Machine-learning estimates, not calculations

Q: What does estimated r2SCAN+rVV10 give for a film of Pd3Sn(100) on Bi2TeO5(100) (remark: this method failed a lab check: work of separation)?
A: The work of separation is 1.12 J/m².

Q: What does estimated r2SCAN+rVV10 give for Fd-3m Ti2C(100) on Pm-3m TiIr3(100)?
A: The work of separation is 4.94 J/m².